Machine-learning estimates, not calculations

InGaZnO4 [P2/m], Sn_Ga substitution paired with a Sr_In substitution, an ordered alloy by ML-estimated HSE06 => binding energy (Fermi level at the valence band's top) -0.17 eV
monoclinic ZrO2, Ti interstitial [+3] by estimated HSE06 => rate-limiting migration barrier 2.43 eV
cubic BN, Nb atom occupying a B site paired with Zr on the B site by ML-predicted HSE06 => reaction energy gain for Nb_B(+1) + Zr_B(+1) → Nb_B–Zr_B(+2) 0.05 eV
ZB GaAs, Si substituting for As paired with a Cr_i interstitial by surrogate HSE06 (remark: shallow levels aren't counted) => ε(+1/0) above the valence band maximum 0.52 eV